Estimates, from a fitted model

# ML-estimated Debye θ [K]; ML-estimated atomic volume [Å³]; ML-estimated coefficient of thermal conductivity [W/mK]
Ca₀.₉₂Mn₀.₀₈ | 220 42 15.8
PdIn₄Y | 220 22 29.0
Sr₂Cs₂S₃O₁₂ | 260 16.8 1.06
Co₆Fe₄Y₂O₁₃ | 420 11.2 2.94
GeN | 430 13.8 51
monoclinic MgSiPN (Cc, No. 9) | 600 14.8 18.2
Pt₂FeRu | 310 14.1 41.9
Sr₂S | 210 37 10.9
Ni₃Ga₉Y | 370 15.7 24.1
monoclinic InLiBa₂S₄ (P2₁/m, No. 11) | 250 26 1.37
CeMn₂H₅O₂₄N₁₂ | 270 11.6 1.72
InCoLi₂ | 290 15.5 40.8
Sn₄As₂.₄Sb₀.₆ | 220 26 17.2
NaGe₆Se₅ | 210 25 0.97
NRe₂O₆ | 290 13.8 8.1
Ba₁.₁₇Ni₄Sb₁₀.₈₃ | 250 24 13.0
CuPd7 | 290 14.5 76
MgPtP | 270 16.1 8.9
Sb₂Rh₃S₂ | 280 18.0 4.33
SiBMo | 720 11.3 30.0
PmIn4Au2 (P21/m) | 210 22 24.8
Sr₂CuTe₀.₃₈W₀.₆₂O₆ | 380 12.5 2.16
NiTi₃C₂ | 590 11.7 22.0
Ce4Si20Au3 | 370 18.5 12.9
PdYSi | 330 18.4 13.2
hexagonal WC₃.₇₈Al₀.₄₂ (P6₃/mmc, No. 194) | 620 9.6 32.2
RhCo₈S₈ | 410 14.4 6.9
BiCa2Cl7 | 190 28 0.73
Pb₆MnY₂Zr | 170 25 7.8
ZnNbSb2Ni2 | 300 17.6 6.9
Dy₂RbSe₆ | 200 28 1.92
NaGaSe₂ | 210 24 1.62